{"formula": "amorphous Hf-Ta-Al-O (cation ratio Hf:Ta:Al = 46:40:14)", "xc": "ML-r²SCAN+rVV10", "remark": "a learned potential made the glass", "mean cationic coordination number ⟨CN⟩": 5.9}
{"formula": "GeOTe", "sg": "P21/c", "xc": "ML-r²SCAN+rVV10 and r²SCAN", "m_pol (holes) [mₑ]": 0.9}
{"formula": "Au2Ba3Sn4", "sg": "C2/m", "xc": "ML-r2SCAN meta-GGA", "imaginary dielectric function ε2 (interband only) at 1.25 eV": 17}
{"formula": "BaO7Ta2Tl2", "sg": "I4/mmm", "xc": "ML-r²SCAN shifted to the HSE06 gap", "refractive index n (λ = 589 nm)": 2.3}
{"formula": "Co2Hf2V", "sg": "Immm", "xc": "ML-r2SCAN meta-GGA", "estimated band gap including spin-orbit coupling [eV]": 0.0}
{"formula": "R3c LiTaO3 (11-20) covered by P-3m1 Nd2O3 (01-11)", "xc": "ML-r²SCAN+rVV10", "interfacial dipole energy [eV]": -1.2}
{"formula": "Ga6NaSn12", "sg": "R-3", "xc": "ML-r2SCAN meta-GGA", "Young's modulus [GPa]": 30}
{"formula": "BiCrO8PRb2", "sg": "Ibca", "xc": "ML-r²SCAN + SOC", "band gap Eg including spin-orbit coupling (r2SCAN) [eV]": 2.8}
{"formula": "In2O3SeY2", "sg": "P3m1", "xc": "ML-r²SCAN+rVV10 shifted to the HSE06 gap", "index of refraction for c-polarized light (589 nm)": 3.0}
{"formula": "BrFePo", "sg": "Pmmn", "xc": "ML-r²SCAN + SOC", "conduction-electron spin splitting [meV]": 0}
{"formula": "CsSeTeY", "sg": "P63mc", "xc": "ML-r²SCAN+rVV10", "density-of-states mass md* for holes [mₑ]": 1.4}
{"formula": "CePtRbS3", "sg": "Cmcm", "xc": "ML-r²SCAN+rVV10", "vF,rms [×10⁵ m/s]": 1.9}